{"formula": "Nb3Ni2As3O16", "sg": "P-3m1", "xc": "ML-HSE06", "reflectance below the gap": 0.12}
{"formula": "La20Ta4GaGe3", "sg": "Amm2", "xc": "ML-r2SCAN", "interband ε2 (1 eV)": 51}
{"formula": "K2ZrOF4", "sg": "Cmcm", "xc": "ML-r2SCAN shifted to the HSE06 gap", "refractive index at 589 nm (along c)": 1.5}
{"formula": "Mn2ZrPt3", "sg": "Cmmm", "xc": "ML-r2SCAN", "absorption of a small sphere in water (400 to 700 nm) [μm²/μm³]": 11}
{"formula": "Cr4Cu11", "sg": "P-1", "xc": "ML-r2SCAN", "vibrational free energy (200 K) [meV/atom]": 12}
{"formula": "Mg6Al2Cd3In4Se18", "sg": "P-1", "case": "at T = 300 K", "xc": "ML-r2SCAN", "lattice thermal conductivity (c) [W/(m K)]": 2.4}
{"formula": "Tb2Li4Ga3Sn", "sg": "P-4m2", "xc": "ML-r2SCAN", "resistivity times mean free path along worst axis [×10⁻¹⁶ Ω m²]": 23}
{"formula": "Sc4MnS7", "sg": "P21", "xc": "ML-r2SCAN", "predicted gap slope with log volume [eV]": 4.0}